At the ML-r²SCAN+rVV10 shifted to the HSE06 gap level, CrPS3Te [C2/m, #12] shows a refractive index at long wavelengths of 2.82.